Rough figures, taken from calculations and perturbed at random.

We report the approximate HSE06 E_bind (EF = Ev + Eg/2, > 0 is attractive) for an aluminum–tantalum defect pair (AlHf–TaHf) in HfO2 (Pca21) as about 0.30 eV.
If you need the ε(−2/−4) − Ev for a vacancy–hydrogen defect pair (V_{Sc}–H_{i}) in cubic Sc2O3 (Ia-3), approximate PBE0 gives 5.52 eV.
The approximate r²SCAN functional places the migration energy for two-dimensional diffusion in the (0 0 1) plane for Fe migration by the vacancy mechanism in La2O3 (P-3m1, hexagonal, on La's site, paired with a vacancy of La, charge -3, unpaired electrons: 5) at 1.48 eV.
When Al incorporated on Ge or Si sites at the boundary between the Si0.75Ge0.25 layer and the underlying Si(001) (2D concentration of 0.84×10¹⁴ atoms per cm²) (remark: the alloy is an ordered stand-in) is treated with approximate r²SCAN, the segregation energy from bulk Si0.75Ge0.25 is -0.05 eV.
Next is Fm-3m PbSe(111) on Pmn21 Ag3AsS4(010), where approximate r²SCAN+rVV10 with HSE06 band edges puts the valence band lineup (PbSe measured from Ag3AsS4) at 1.96 eV.
The approximate HSE06 metastable Ec − ε(+5/+4) for a carbon–germanium defect pair (CO–GeZr) in monoclinic ZrO2 (P21/c) is about 3.5 eV.
The E_bind ((Zr_{Sc}-V_{O})^× from Zr_{Sc}^× + V_{O}^×, > 0 is attractive) obtained with approximate HSE06 for a zirconium–vacancy defect pair (ZrSc–VO) in cubic Sc2O3 is 0.6 eV.
For Na as an interstitial at the interface of Si0.5Ge0.5 on Si(110) (1.19×10¹⁴ per cm²) (remark: the alloy is an ordered stand-in), we find the approximate r²SCAN solute segregation energy ΔE_seg referenced to a bulk-like site in Si to be about -0.2 eV.
The approximate r²SCAN+rVV10 with HSE06 band edges prediction for the n-type SBH of Pnma Ni2Si(100) on Aea2 Si2CN4(100) (remark: this method failed a lab check: a barrier's change between two metals on one substrate) is about 2.98 eV.
According to approximate r²SCAN, the site energy w.r.t. the main interface site (substituting for Si, 1st Si0.75Ge0.25 atomic layer) for Tl_Ge or Tl_Si at the interface between Si and the Si0.75Ge0.25(001) substrate (2D concentration of 1.66×10¹⁴ atoms per cm²) (remark: the alloy is an ordered stand-in) equals about 0.08 eV.
If you need the partition energy ΔE_part (in Ge relative to in Si) for Be replacing Ge or Si at the interface between Ge and the Si(111) substrate (2D concentration of 1.95×10¹⁴ atoms per cm²), approximate r²SCAN gives about -1.36 eV.
